| crystal | symmetry | system | method | formation enthalpy [eV] |
|---|---|---|---|---|
| NiInO₃ | Cc | neutral vacant oxygen site (Va_O), O-rich | ML-r²SCAN+U | 1.8 |
| AgLuGeTe4 | I-4 | neutral Te vacancy, Te-rich | ML-DFT (r2SCAN) | 1.5 |
| rubidium hexachloropalladate | Fm-3m | neutral vacant rubidium site (Va_Rb), Rb-rich | ML-DFT (r2SCAN) | 6.3 |
| La₂NiSiN | P2₁/m | neutral vacant nitrogen site (Va_N), N-rich | ML-DFT (r2SCAN) | 2.7 |
| Pb4(CO3)Cl6·H2O | P21/m | neutral Pb vacancy, Pb-rich | ML-r²SCAN+rVV10 | 5.0 |
| Ni₇PdTi₈ | P-1 | neutral vacant palladium site (Va_Pd), Pd-rich | ML-DFT (r2SCAN) | 2.4 |
| DyRh₃Sn₂ | P6/mmm | neutral vacant rhodium site (Va_Rh), Rh-rich | ML-DFT (r2SCAN) | 1.4 |
| InAgTe2 | P-421m | neutral Te vacancy, Te-rich | ML-r²SCAN+rVV10 | 1.9 |
| GaNi₇ | P6₃mc | neutral vacant nickel site (Va_Ni), Ni-rich | ML-DFT (r2SCAN) | 1.0 |
| GePdF₄ | I4/mcm | neutral vacant palladium site (Va_Pd), Pd-rich | ML-DFT (r2SCAN) | 0.7 |
| MgNi₃Hg₂ | I4₁/amd | neutral vacant mercury site (Va_Hg), Hg-rich | ML-DFT (r2SCAN) | 0.9 |
| CsBiTeO₆ | P312 | neutral vacant oxygen site (Va_O), O-rich | ML-DFT (r2SCAN) | 1.3 |
| Tb₃AlBr₃ | F-43m | neutral vacant bromine site (Va_Br), Br-rich | ML-r²SCAN+rVV10 | 3.6 |
| Ti8O2N3 | R-3m | neutral O vacancy, O-rich | ML-DFT (r2SCAN) | 5.3 |
| Ce₂P₂Ru₄CS | F-43m | neutral vacant carbon site (Va_C), C-rich | ML-DFT (r2SCAN) | 0.4 |
| ZrGa₂Ge | I-4m2 | neutral vacant gallium site (Va_Ga), Ga-rich | ML-DFT (r2SCAN) | 0.7 |
| ordered AlTe₀.₅Se₀.₅ | P-6m2 | neutral vacant selenium site (Va_Se), Se-rich | ML-r²SCAN+rVV10 | 3.8 |
| Ti₂InTe | Cmcm | neutral vacant tellurium site (Va_Te), Te-rich | ML-r²SCAN+rVV10 | 3.8 |
| La2CuAsS5 | I-4 | neutral S vacancy, S-rich | ML-DFT (r2SCAN) | 1.5 |
| Ga5C3N | P63mc | neutral Ga vacancy, Ga-rich | ML-DFT (r2SCAN) | 1.6 |
| Li₃In₃SiTe₄Se₄ | P-4 | neutral vacant selenium site (Va_Se), Se-rich | ML-r²SCAN+rVV10 | 2.2 |
| Ga₂Fe₄Te₉ | P-3c1 | neutral vacant gallium site (Va_Ga), Ga-rich | ML-DFT (r2SCAN) | 0.9 |
| Ba2ZnNiO5 | Amm2 | neutral O vacancy, O-rich | ML-DFT (r2SCAN) | 0.9 |
| olivine-type lithium tetrachlorozincate | - | neutral vacant chlorine site (Va_Cl), Cl-rich | ML-DFT (r2SCAN) | 3.9 |
| Y₃Mn₂Sb₃O₁₄ | R-3m | neutral vacant yttrium site (Va_Y), Y-rich | ML-r²SCAN+U | 10.5 |
| Ba₂AgZn | R3m | neutral vacant barium site (Va_Ba), Ba-rich | ML-r²SCAN+rVV10 | 1.7 |
| Cr2WO5 | Pnma | neutral W vacancy, W-rich | ML-DFT (r2SCAN) | 2.1 |
| YTi₂InGa₂O₁₀ | P1 | neutral vacant oxygen site (Va_O), O-rich | ML-DFT (r2SCAN) | 4.5 |
| Ni₈H₁₂O₄ | P-1 | neutral vacant nickel site (Va_Ni), Ni-rich | ML-r²SCAN+rVV10 | 0.6 |
| K2Rb6Ba3Sn6O31 | I41/amd | neutral Sn vacancy, Sn-rich | ML-DFT (r2SCAN) | 7.6 |
| Pr₅Sn₄ | Pnma | neutral vacant tin site (Va_Sn), Sn-rich | ML-DFT (r2SCAN) | 2.5 |
| RbErTi₂O₆ | Pmc2₁ | neutral vacant oxygen site (Va_O), O-rich | ML-DFT (r2SCAN) | 5.7 |